Estimated by a model fitted to DFT

Formula  Method  Remark  Result
tetragonal Ba$_2$Nb$_5$O$_9$(001) on top of monoclinic NdSe$_2$(100)  ML-estimated r2SCAN+rVV10  this method failed a lab check: work of separation  ideal work of separation (W$_{sep}$) 1.35 J m⁻²
rhombohedral Bi$_2$Te$_2$Se(0001) on top of hexagonal AlN(11-20)  ML-estimated r2SCAN+rVV10  -  ideal work of separation (W$_{sep}$) 0.46 J m⁻²
cubic Na$_2$S(111) on top of tetragonal SmSF(001)  ML-estimated r2SCAN+rVV10  -  ideal work of separation (W$_{sep}$) 0.39 J m⁻²
rhombohedral PdCoO$_2$(0001) on top of cubic Co$_2$MnGa(110)  ML-estimated r2SCAN+rVV10  -  ideal work of separation (W$_{sep}$) 5.01 J m⁻²
C40-type NbSi$_2$(11−21)/Ir(001) interface  ML-estimated r2SCAN+rVV10  this method has passed no lab check, and failed one on pairs that react  separation work 5.3 J m⁻²
tetragonal V$_5$Si$_3$(110) on top of cubic RuAl(110)  ML-estimated r2SCAN+rVV10  -  ideal work of separation (W$_{sep}$) 4.79 J m⁻²
cubic ScB$_{12}$(110) on top of rhombohedral Ca$_2$AsI(10-14)  ML-estimated r2SCAN+rVV10  this method failed a lab check: work of separation  ideal work of separation (W$_{sep}$) 1.54 J m⁻²
trigonal HfTe$_2$(0001) on top of α-SrBr$_2$(100)  ML-estimated r2SCAN+rVV10  this method failed a lab check: work of separation  ideal work of separation (W$_{sep}$) 0.26 J m⁻²
I4/mmm TiAl3(001) on Pm-3m KTaO3(110)  ML-estimated r2SCAN+rVV10  this method failed a lab check: work of separation  ideal work of separation (W$_{sep}$) 1.72 J m⁻²
orthorhombic SiS$_2$(010) on top of tetragonal CuInS$_2$(110)  ML-estimated r2SCAN+rVV10  -  ideal work of separation (W$_{sep}$) 0.2 J m⁻²
cubic C(100) on top of orthorhombic CaH$_2$(001)  ML-estimated r2SCAN+rVV10  -  ideal work of separation (W$_{sep}$) 2.75 J m⁻²
hexagonal NbAu$_2$(11-20) on top of hexagonal NbB$_2$(11-20)  ML-estimated r2SCAN+rVV10  -  ideal work of separation (W$_{sep}$) 3.86 J m⁻²